Machine-learning estimates, not calculations

crystal & method & remark & work of separation [J/m²] \\
\hline
Te(10-10) [P3121]/HfZrO4(110) [P-1] [baddeleyite (110)] stack & ML-predicted r2SCAN+rVV10 & - & 0.45 \\
LiBr(110) [Fm-3m]/MgF2(110) [P42/mnm] stack & ML-predicted r2SCAN+rVV10 & - & 0.48 \\
NiSi(011) [Pnma]/Ir(111) [Fm-3m] stack & ML-predicted r2SCAN+rVV10 & - & 4.31 \\
P63/mmc Co(10-10) on Fm-3m ThP(100) & ML-predicted r2SCAN+rVV10 & - & 3.16 \\
Ge4As2Te7(0001) [R-3m]/SrO(100) [Fm-3m] stack & ML-predicted r2SCAN+rVV10 & - & 0.39 \\
Ag2ZnSnS4(001) [I-42m]/K3AuO(100) [Pm-3m] stack & ML-predicted r2SCAN+rVV10 & - & 0.88 \\
Hf(10-10) [P63/mmc]/Mo3Te4(10-11) [R-3] stack & ML-predicted r2SCAN+rVV10 & - & 2.33 \\
HfSi(111) (FeB type) covered by Al(111) & ML-predicted r2SCAN+rVV10 & this method has passed no lab check, and failed one on pairs that react & 2.25 \\
Ti6O(0001) [P-31c]/Nb2C(100) [Pnma] stack & ML-predicted r2SCAN+rVV10 & - & 4.54 \\
Sr2NBr(10-11) [R-3m]/Xe(111) [Fm-3m] stack & ML-predicted r2SCAN+rVV10 & - & 0.17 \\
Ni3S2(10-11) [R32]/LaPt2(110) [Fd-3m] stack & ML-predicted r2SCAN+rVV10 & - & 2.06 \\
Ta2Si(101) [I4/mcm]/Ru5Si3(010) [Pbam] stack & ML-predicted r2SCAN+rVV10 & - & 4.9 \\
GdSb(100) [Fm-3m]/Mg(10-10) [P63/mmc] stack & ML-predicted r2SCAN+rVV10 & - & 1.33 \\
VIr3(100) [Pm-3m]/HfW2(111) [Fd-3m] stack & ML-predicted r2SCAN+rVV10 & - & 6.44 \\
Sc3InN(110) [Pm-3m]/TiRu(100) [Pm-3m] stack & ML-predicted r2SCAN+rVV10 & - & 3.15 \\
Cu3Au(111) [Pm-3m]/Rh2P(111) [Fm-3m] stack & ML-predicted r2SCAN+rVV10 & - & 2.49 \\
NiGe(001) [Pnma]/ThP(100) [Fm-3m] stack & ML-predicted r2SCAN+rVV10 & - & 1.72 \\
Ba2MgWO6(111) [Fm-3m]/RbErO2(0001) [R-3m] stack & ML-predicted r2SCAN+rVV10 & - & 0.85 \\
Au(111) [Fm-3m]/ThIr5(0001) [P6/mmm] stack & ML-predicted r2SCAN+rVV10 & - & 3.25 \\
Pd13Te3(111) [Fd-3m]/Mg2Ge(111) [Fm-3m] stack & ML-predicted r2SCAN+rVV10 & this method failed a lab check: work of separation & 2.8 \\
P63mc MoN(11-20) on P21/c MoO2(010) & ML-predicted r2SCAN+rVV10 & - & 2.49 \\
FePd(001) [P4/mmm]/TmIn3(111) [Pm-3m] stack & ML-predicted r2SCAN+rVV10 & - & 2.85 \\
AlN(11-20) [P63mc]/HfSe2(0001) [P-3m1] stack & ML-predicted r2SCAN+rVV10 & - & 0.36 \\
P-6m2 MoC(10-10) on P63/mmc MnTe(0001) & ML-predicted r2SCAN+rVV10 & this method failed a lab check: work of separation & 1.06 \\
In2O3(0001) (corundum structure) covered by Au(111) & ML-predicted r2SCAN+rVV10 & this method failed a lab check: a work of adhesion's change between two substrates & 1.16 \\
CrB(021) [Cmcm]/KH(110) [Fm-3m] stack & ML-predicted r2SCAN+rVV10 & this method failed a lab check: work of separation & 1.12 \\
R-3m Bi(0001) on Pm-3m YPd3(111) & ML-predicted r2SCAN+rVV10 & - & 1.4 \\
NbN(10-10) [P-6m2]/ZnF2(101) [P42/mnm] stack & ML-predicted r2SCAN+rVV10 & this method failed a lab check: work of separation & 0.88 \\
Si-terminated Ti3SiC2(0001) (312 MAX type) covered by Mg(0001) & ML-predicted r2SCAN+rVV10 & this method has passed no lab check, and failed one on pairs that react & 1.86 \\
MoO2(010) [P21/c]/Co(10-10) [P63/mmc] stack & ML-predicted r2SCAN+rVV10 & - & 2.05 \\
Pmn21 TaIrTe4(001) on Fm-3m DyH2(111) & ML-predicted r2SCAN+rVV10 & - & 1.19 \\
Pm-3m FeRh(100) on Fdd2 Sr3P4(010) & ML-predicted r2SCAN+rVV10 & this method failed a lab check: work of separation & 2.33 \\